Calculated results with some random noise added

| Formula | System | Method | Remark | Result |
|---|---|---|---|---|
| monoclinic HfO2 | substitutional Sn on the Hf site and the Sc_Hf substitutional defect side by side | approximate HSE06 | - | binding energy for all-neutral constituents 0.18 eV |
| α-Al2O3 | carbon substituting for oxygen paired with zirconium at an aluminum site | approximate HSE06 | C_O–Zr_Al(+4) may not be converged; the host may rearrange around C_O–Zr_Al(+4) | energy released by the reaction C_O(+3) + Zr_Al(+1) → C_O–Zr_Al(+4) -0.81 eV |